Predictions of a model fitted to DFT for known or invented materials (not first-principles results)

| formula | symmetry | system | method | ΔM_tot [μB] |
|---|---|---|---|---|
| rhombohedral Cs4HgCl6 | R-3c, #167 | neutral Cs vacancy, cesium-rich environment | ML-r²SCAN+rVV10 | 1.04 |